Surrogate-model predictions

Q: What does surrogate HSE06 hybrid DFT give for an interstitial vanadium atom neighboring an interstitial Cl atom in Si (remark: shallow levels aren't counted)?
A: The transition level ε(+1/+2) measured from the VBM is 0.43 eV.

Task: estimate the estimated HSE06 result for the first-neighbour pair formed by O at an interstitial site and one Lu atom in place of a host Hf atom in HfO2 (space group Pca21).
Answer: binding energy (attraction positive) for Lu_Hf(-1) + O_i(-2) → Lu_Hf–O_i(-3) 0.07 eV

Q: What does estimated HSE06 give for Sn on Si's site next to Zn on Si's site in beta-Si3N4?
A: The binding energy associated with Sn_Si(0) + Zn_Si(-1) → Sn_Si–Zn_Si(-1) is 0.09 eV.

Q: What does ML-estimated HSE06 give for Br_Ge–V_Ge pair carrying total charge +2 in germanium?
A: The activation energy for migration is 1.59 eV.